Values estimated by a neural network for real and hypothetical materials

calcium metaphosphate (P$\bar{3}$1m, No. 162) was studied in ML-QSGW, where its estimated energy gap equals 10.5 eV.

Within ML-r²SCAN, GeSi$_{2}$Se$_{6}$ (C2/c, No. 15) is found to have an ε$_{s}$ of 9.

Within ML-r2SCAN+rVV10, Zn(0001) deposited on NbB(010) (remark: this method failed a lab check) is found to have an interfacial work of separation of 3.3 J m-2.

Within ML-r²SCAN, a-Hf$_{0.57}$Si$_{0.25}$Sc$_{0.13}$Al$_{0.05}$O$_{1.91}$ (remark: a learned potential made the glass) is found to have an ε$_{s}$ of 14.